Surrogate-model predictions

| Formula | Functional | Remark | Separation work [J m⁻²] |
|---|---|---|---|
| 6H SiC(0001)B grown on rhombohedral KPrO<sub>2</sub>(0001) | surrogate r²SCAN+rVV10 | - | 1.05 |
| Pm-3m UO3(100) on P-4m2 InGaAs2(001) [zincblende (100)] | surrogate r²SCAN+rVV10 | - | 0.84 |
| Fm-3m Fe3Al(100) on Pnma CsPbBr3(010) | surrogate r²SCAN+rVV10 | this method failed a lab check: work of separation | 1.12 |
| cubic LuS(100) grown on rhombohedral perovskite LaCuO<sub>3</sub>(01-12) | surrogate r²SCAN+rVV10 | - | 6.55 |
| P63/mmc Sc2O2S(0001) on F-43m CdS(100) | surrogate r²SCAN+rVV10 | - | 0.37 |
| D03 Fe<sub>3</sub>Si(111) grown on rhombohedral NaLuS<sub>2</sub>(0001) | surrogate r²SCAN+rVV10 | this method failed a lab check: work of separation | 1.16 |
| orthorhombic RuB<sub>2</sub>(001) grown on trigonal CaCd<sub>2</sub>Sb<sub>2</sub>(01-11) | surrogate r²SCAN+rVV10 | this method failed a lab check: work of separation | 2.09 |
| Cmce CoGe2(110) on I4/mcm CoSn2(110) | surrogate r²SCAN+rVV10 | - | 2.3 |
| P63/mmc ZrNi3(0001) on Cmcm KCuO2(110) | surrogate r²SCAN+rVV10 | this method failed a lab check: work of separation | 2.39 |
| Fd-3m ScNi2(110) on Im-3m Cr(110) | surrogate r²SCAN+rVV10 | - | 4.26 |
| hexagonal Ta<sub>4</sub>AlC<sub>3</sub>(0001) grown on cubic HfW<sub>2</sub>(100) | surrogate r²SCAN+rVV10 | - | 4.88 |
| rock-salt NbN(100) grown on tetragonal Ba<sub>3</sub>In<sub>2</sub>O<sub>6</sub>(001) | surrogate r²SCAN+rVV10 | this method failed a lab check: work of separation | 1.36 |